Surrogate-model predictions

1. Fd-3m Ge(110) on C2/m Gd3BiO3(100): estimated r2SCAN+rVV10 work of separation 1.24 J/m2
2. Im-3m Ta(110) on P63mc AlN(11-20): estimated r2SCAN+rVV10 (remark: this method failed a lab check: work of separation) work of separation 2.55 J/m2
3. orthorhombic ZrGe2(010) on top of tetragonal Pd4S(100): estimated r2SCAN+rVV10 work of separation 3.88 J/m2
4. cubic ZrN(100) on top of hexagonal V2AlC(0001): estimated r2SCAN+rVV10 work of separation 2.91 J/m2